Estimates from a network trained on simulations for known or invented materials (not calculations)

ML-r²SCAN+rVV10 run on 50In2O3·25.8SnO2·11.3Al2O3·12.9ZnO glass (remark: a learned potential made the glass) finished: elastic modulus (E) = 114 GPa
ML-r²SCAN+rVV10 run on SrCaZnAs2 (space group Cmc21), at 300 K finished: kL (no isotope scattering) = 2.53 W m⁻¹ K⁻¹